Formula  Symmetry  Case  Functional  Remark  Result
Fr$_{2}$O$_{7}$S$_{2}$  P$\bar{1}$, No. 2  -  ML-r2SCAN and HSE06  -  ionic contribution to the dielectric constant 3.65
InSnO3  P-31m  N on O's site, in the growth that favours it most  ML-r2SCAN+rVV10 with HSE06 band edges  further charges may be stable  defect formation energy at the valence band maximum (q = +2) 2.44 eV
Au$_{2}$Ni$_{2}$Sc$_{5}$  P4bm, No. 100  -  ML-r2SCAN meta-GGA  -  dielectric loss factor ε″ at 633 nm wavelength 12.9
AgCu$_{2}$Dy  Fm$\bar{3}$m, No. 225  -  ML-r2SCAN meta-GGA  -  Young modulus 65 GPa